formula  space group  theory  remark  result
SrLa2Te4  Pnma, no. 62  ML-HSE06  -  predicted band gap 1.55 eV
SrLaCu2P2  P-3m1, no. 164  ML-HSE06  -  predicted band gap 0.00 eV
Ca2Ir  Fm-3m, no. 225  ML-r2SCAN  -  intrinsic resistivity at 300 K 33.6 μΩ-cm
amorphous strontium boron silicon oxynitride (B/(Sr+B+Si) = 0.12, Si/(Sr+B+Si) = 0.02, N/(N+O) = 0.05)  -  ML-r²SCAN with HSE06's shift  a learned potential made the glass; this method failed a lab check  predicted Tauc bandgap E_g 3.45 eV